According to ML-r2SCAN meta-GGA, CaBe4CN2 [P4/mmm] has a widest phonon gap of 0 cm-1.
According to ML-r2SCAN meta-GGA, RhF3 [P4/nmm] has a widest phonon gap of 44 cm-1.
According to ML-r2SCAN meta-GGA, H2 Hf1 Se1 [R3m] has a widest phonon gap of 515 cm-1.
According to ML-r2SCAN meta-GGA, Cu3 O1 Te3 V1 [R3m] has a widest phonon gap of 276 cm-1.
At the ML-r2SCAN meta-GGA level, Ga1 Na1 O5 Pr2 [P4/mbm] shows a widest phonon gap of 53 cm-1.
According to ML-r2SCAN meta-GGA, ordered AgAl0.5Ga0.5O2 [P-3m1] has a widest phonon gap of 0 cm-1.
At the ML-r²SCAN+U level, Al1 Ba2 O4 [P2_1/c] shows a widest phonon gap of 237 cm-1.
At the ML-r²SCAN+rVV10 level, Fe1 Ta1 Te2 [Cm] shows a widest phonon gap of 12 cm-1.